formula  space group  case  theory  remark  formation energy with the Fermi level at midgap [eV]
YP5O14  C2/c  substitutional F impurity at the O site (F_O), under the most favorable growth conditions for the defect  ML-r2SCAN with HSE06 band edges  further charges may be stable  0.94
GaAl2As3  Cc  substitutional Si impurity at the Ga site (Si_Ga), under the most favorable growth conditions for the defect  ML-r2SCAN with HSE06 band edges  further charges may be stable  0.43
Al16Si3GeSb8TeS3  Pm  substitutional La impurity at the Al site (La_Al), under the most favorable growth conditions for the defect  ML-r2SCAN+rVV10 with HSE06 band edges  further charges may be stable  2.30
Ca11Ga14O32  C2  substitutional Cr impurity at the Ga site (Cr_Ga), under the most favorable growth conditions for the defect  ML-r2SCAN with HSE06 band edges  further charges may be stable  0.66
In4S3  P42/m  substitutional N impurity at the S site (N_S), under the most favorable growth conditions for the defect  ML-r2SCAN with HSE06 band edges  further charges may be stable  2.16
Sr5P8  C2/m  substitutional C impurity at the P site (C_P), under the most favorable growth conditions for the defect  ML-r2SCAN+rVV10 with HSE06 band edges  further charges may be stable  2.92
InTeCl  Pnnm  antisite Cl on the Te sublattice (Cl_Te), under the most favorable growth conditions for the defect  ML-r2SCAN+rVV10 with HSE06 band edges  further charges may be stable  0.86
MgP2O6  C2/m  Mg interstitial (Mg_i), under the most favorable growth conditions for the defect  ML-r2SCAN with HSE06 band edges  further charges may be stable  3.19